To the reader: each result here is what a machine-learned model estimates the named functional would give, not a calculation or measurement. Some random noise has been added.

The estimated HSE06 number for the stepwise interstitial binding energy of Cl at an interstitial site held at a dopant-vacancy complex of composition C2V in silicon (remark: all defects neutral) is 4.87 eV.
Next is an interstitial Mo atom held at a dopant-vacancy complex of composition Be2V in silicon (remark: all defects neutral), where estimated HSE06 puts the stepwise interstitial binding energy at 2.7 eV.
The value we adopt for the estimated HSE06 pair dissociation energy (energy needed to split the neutral pair into isolated neutral defects) of the nearest-neighbour configuration of an interstitial Ta atom and one O atom in place of a host Si atom in silicon is 2.41 eV.
[estimated HSE06] The attachment energy (one extra neutral interstitial joining a neutral cluster, positive if bound) for interstitial Cu bound to the S4V complex in silicon is 0.8 eV.
Based on estimated HSE06, the pair binding energy (neutral charge states, negative if unbound) for the Se-on-Si substitution adjacent to substitutional Ni on the Si site in Si is estimated at 2.07 eV.
Property: cumulative binding energy; system: the vacancy-dopant cluster N3SnV in silicon (remark: all defects neutral); estimated HSE06 value: 7.93 eV.
